Values estimated by a neural network for materials that may not exist:

According to ML-r²SCAN+rVV10, C6Zn5Pb in P2/m has a formation energy of 0.10 eV/atom.
At the ML-r²SCAN+rVV10 level, TlSi14BH24O12F2 in C2/c shows a formation energy of -1.11 eV/atom.
According to ML-r²SCAN, CeCr6S8 in R-3 has a formation energy of -1.14 eV/atom.
According to ML-r²SCAN, SrY4Hf6Mn3N15 in P4/nmm has a formation energy of -1.66 eV/atom.
At the ML-r²SCAN+rVV10 level, ordered Cs0.5Li1.5YPaSnS6 in R-3m shows a formation energy of -1.64 eV/atom.
At the ML-MS2 level, PtCu3Si8 in P4/mmm shows a formation energy of -0.06 eV/atom.
At the ML-r²SCAN+rVV10 level, Cs2MnTe2 in Ibam shows a formation energy of -1.11 eV/atom.
At the ML-r²SCAN level, CaMo2O7 in C2 shows a formation energy of -2.40 eV/atom.